Approximate values from a learned model for possibly hypothetical materials (not first-principles results):

* Sr5Mg2Al18ZnPt9 (P4/mbm): ML-DFT-r2SCAN maximum plasma frequency 4.7 eV